Estimated by a model fitted to DFT

At the surrogate r2SCAN+rVV10 level, Fm-3m Ag(100) on C2/m Nb6C5(11-1) shows a work of interfacial separation of 2.37 J m⁻².

At the surrogate r2SCAN+rVV10 level, a film of zirconium(0001) on CaMg2Bi2(0001) (remark: this method failed a lab check: work of separation) shows a work of interfacial separation of 1.69 J m⁻².

At the surrogate r2SCAN+rVV10 level, a film of cobalt aluminide (100) on iron diphosphide (101) (remark: this method failed a lab check: work of separation) shows a work of interfacial separation of 5.12 J m⁻².

At the surrogate r2SCAN+rVV10 level, a film of titanium monoboride (210) on TiRu(100) shows a work of interfacial separation of 5.47 J m⁻².

According to surrogate r2SCAN+rVV10, P4/mmm MnPt(001) on P63/mmc WS2(0001) (remark: this method failed a lab check: work of separation) has a work of interfacial separation of 1.12 J m⁻².

At the surrogate r2SCAN+rVV10 level, a film of Ti5Al2C3(0001) on yttrium dodecaboride (111) shows a work of interfacial separation of 8.25 J m⁻².

According to surrogate r2SCAN+rVV10, a film of ScPt3(100) on TbZn(110) has a work of interfacial separation of 4.05 J m⁻².

At the surrogate r2SCAN+rVV10 level, a film of Na2HgO2(001) on lead bromide (001) shows a work of interfacial separation of 0.26 J m⁻².

According to surrogate r2SCAN+rVV10, a film of tin(IV) fluoride (001) on copper scandium oxide (11-22) has a work of interfacial separation of 1.25 J m⁻².

At the surrogate r2SCAN+rVV10 level, a film of iridium monosilicide (010) on NdGa2(10-11) shows a work of interfacial separation of 2.92 J m⁻².

At the surrogate r2SCAN+rVV10 level, Pm-3m ErMg(100) on P6/mmm NbAu2(10-10) shows a work of interfacial separation of 3.82 J m⁻².

At the surrogate r2SCAN+rVV10 level, a film of strontium orthotitanate (001) on titanium dioxide (110) [P4_2/mnm] shows a work of interfacial separation of 0.61 J m⁻².